the tetragonal Gd4Si2O7S3(112) surface (space group I41/amd) (from the bulk band edges) was studied in ML-r2SCAN, where its ionization energy equals 5.37 eV.

the rhombohedral ordered Ga0.25Al0.75N(0001) surface (space group R3m) (from the bulk band edges) was studied in ML-r2SCAN, where its ionization energy equals 5.74 eV.

Within ML-HSE06, the orthorhombic LaRhSe3(100) surface (space group Pnma) (from the bulk band edges) is found to have an ionization energy of 5.25 eV.

Within ML-r2SCAN, the tetragonal MgGa2SiP4(210) surface (space group I-4) (from the bulk band edges) is found to have an ionization energy of 5.57 eV.